# Output of a DFT surrogate for materials that may not exist (not simulated directly)

Co2Fe4TeSe5 in Pm, No. 6, Va_Se^× defect, Se-rich regime / ML-DFT-r2SCAN / formation energy: 2.87 eV
Ba3Mg3Sb4 in I-43d / ML-GW (G0W0@r2SCAN) / predicted VBM–CBM gap: 1.60 eV